Estimates from a network trained on simulations (not calculations).

amorphous Ba2In2O5 on SiGe3 | ML-r2SCAN with hybrid band edges (remark: a learned potential made the glass; this method failed a lab check) | conduction band offset (Ba₂In₂O₅ relative to SiGe₃): 0.4 eV
Mn₃VS₄ (R3̄m, #166) | ML-HSE06 | estimated bandgap: 2.4 eV
Rb₂AgVS₄(010) surface (Fddd, #70), from the bulk band edges | ML-HSE06 | VBM depth below vacuum: 5.8 eV
Pb₄Zr₃TiO₁₂ (I4mm, #107), P_O | an ML model of the study of a defect (r2SCAN, against HSE06's band edges) (remark: further charges may be stable) | formation energy of the defect with the Fermi level at mid-gap, under growth conditions that favour it: 3.8 eV
Rb2CdZnF6 (Fm-3m) | ML-r²SCAN | electron effective mass m*: 0.5 m_e
Ta₂Mn₃Si₄O₁₆ (Pmm2, #25), V_Ta, growth conditions giving the lowest defect formation energy | ML-r2SCAN with HSE06 band edges (remark: further charges may be stable) | formation energy (EF = Eg/2): 2.8 eV
TiVGaC (P6̄m2, #187) | ML-r²SCAN | formation energy per atom: -0.7 eV atom⁻¹
RhYIn (F4̄3m, #216) | ML-r²SCAN | bare plasma frequency ωpl: 4.7 eV
orthorhombic Cu₃Sn(100)/pyrochlore Gd₂Sn₂O₇(110) interface | ML-r2SCAN+rVV10 with HSE06 band edges (remark: this method failed a lab check; 4f levels left out) | n-type Schottky barrier: 1.5 eV
CaAl3 (Pm-3m) | ML-r²SCAN | estimated bandgap: 0.0 eV
V8Al4CN3 (P-3m1) | ML-r2SCAN+rVV10 | formation energy per atom: -0.9 eV atom⁻¹
NbPt₅Al₄ (Pmmm, #47) | ML-r²SCAN | estimated bandgap: 0.0 eV
Hf₂Si(103) surface (I4/mcm, #140) | ML-GGA-PBEsol | work function: 3.8 eV
PdO₂ (C2/m, #12) | ML-r²SCAN | compression modulus: 95 GPa
InGeSiAs (I2₁2₁2₁, #24), V_As, growth conditions giving the lowest defect formation energy | ML-r2SCAN with HSE06 band edges (remark: further charges may be stable) | formation energy (EF = Eg/2): 2.0 eV
TaTi₂C₃ (Immm, #71) | ML-r²SCAN | compression modulus: 293 GPa
Li₃MgSc₁₂Sn₈(0001) surface (P3̄m1, #164) | ML-r²SCAN | work function: 3.1 eV
ordered Cd₀.₂Mg₀.₈Se (I4̄, #82) | ML-r2SCAN+rVV10, quasi-harmonic to first order | r²SCAN orientation-averaged coefficient of linear thermal expansion at 300 K: 5 ppm/°C
amorphous Si66B22Mo7Al5 oxide | ML-r2SCAN+rVV10 (remark: a learned potential made the glass) | mass density ρm: 2.4 g/cm^3
GaLu on amorphous ZrO2 with 4.5 O/nm² between them | ML-r²SCAN (remark: a learned potential made the glass) | unrelaxed work of separation: 4.3 J/m²
ML SnS/Mg(101̄0) | ML-r2SCAN+rVV10 | unrelaxed work of separation W_sep: 0.7 J/m²
LiMnSi₂O₆ (P1̄, #2) | ML-HSE06 | electronic dielectric constant: 3.2
crystalline ReInN₂ on an a-HfO₂ substrate | ML-r²SCAN (remark: a learned potential made the glass; this method failed a lab check) | eWF: 4.2 eV
amorphous Ta0.9Be0.1O2.01N0.22 on 4H-SiC | ML-r2SCAN with hybrid band edges (remark: a learned potential made the glass; this method failed a lab check) | conduction band offset (Ta₀.₉Be₀.₁O₂.₀₁N₀.₂₂ relative to 4H-SiC): 0.1 eV
Hf₂Sb₂O₇(311) surface (Fd3̄m, #227) | ML-r²SCAN | surface formation energy: 0.4 J/m²
Ti₃O₃N₂ (Amm2, #38), Y_Ti | an ML model of the study of a defect (r2SCAN, against HSE06's band edges) (remark: further charges may be stable) | formation energy of the defect with the Fermi level at mid-gap, under growth conditions that favour it: 2.7 eV
C (P6₃/mmc, #194), dilute Ge_C | ML-r2SCAN+rVV10 | solution energy relative to the elemental solute: 3.9 eV
Tl2CuVSe4 (C2/c) | ML-HSE06 | electronic dielectric constant: 8
Sc6RuZn5 (Cmmm) | ML-r²SCAN | bare plasma frequency ωpl: 3.4 eV
Zr₄CuSnC₂(202̄1) surface (P6̄m2, #187) | ML-r²SCAN | surface formation energy: 1.7 J/m²
SrLaGaTiO₆ (F4̄3m, #216) | ML-r2SCANh (remark: without LO-TO splitting) | maximum zone-center phonon frequency (no LO-TO splitting): 807 cm^-1
CaWO₄ (Pmc2₁, #26) | ML-r²SCAN | compression modulus: 94 GPa